Output of a DFT surrogate for real and hypothetical materials (not first-principles results):

| compound | symmetry | system | method | isotropic surface stress f (tensile positive) [N/m] |
|---|---|---|---|---|
| SbAg2Ge2 | P4/nmm | (100) surface | ML-r2SCAN meta-GGA | 0.58 |